orthorhombic Ni3CoSe8 (No. 51), (011) surface
functional: an ML model of the study of adsorption in HSE06 (starting from r2SCAN's structures)
HSE06-calculated chlorine adsorption energy ΔE_Cl: 0.13 eV

cubic Ti2MnSi (No. 225), (331) surface
functional: ML-r²SCAN
energy of hydrogen adsorption with the regularized-restored SCAN (r²SCAN) functional: -1.13 eV